Estimated by a model fitted to DFT

Crystal; Space group; System; Theory; Remark; Result
α-quartz SiO2; P3221; complex of a Fe atom at an interstitial site and an extra, interstitial K atom; ML-HSE06; shallow levels aren't counted; transition level above valence band (+1/-1) 6.31 eV
2H-WSe2; -; Mg substituting for W next to substitutional Te on the Se sublattice; surrogate HSE06; shallow levels aren't counted; E(-1/-2) − E_VBM 0.84 eV
rutile GeO2; -; Cl on O's site next to N on O's site; ML-predicted HSE06; shallow levels aren't counted; thermodynamic +4/+1 level above the valence band 0.15 eV
wurtzite ZnO; -; In on Zn's site next to interstitial Be; estimated HSE06; shallow levels aren't counted; ε(+3/+1) − E_V 2.27 eV
hexagonal La2O3; -; complex of Hf at a site normally held by La and interstitial C at nearest-neighbour separation; surrogate HSE06; shallow levels aren't counted; energy of the +1/-1 transition above the valence band top 3.45 eV
sphalerite (ZnS); -; single Ca atom replacing Zn in the first coordination shell of the F-on-S substitution; estimated HSE06; shallow levels aren't counted; transition level above valence band (+1/-1) 2.66 eV
HfZrO4; Pc; single In atom replacing Hf with one Cu atom in place of a host Hf atom as its nearest neighbour, an ordered alloy; estimated HSE06; shallow levels aren't counted; transition level above valence band (0/-1) 0.96 eV
BN; F-43m; single F interstitial paired with Zn substituting for B at nearest-neighbour distance; ML-HSE06; shallow levels aren't counted; ε(+1/0) referenced to the valence band edge 0.22 eV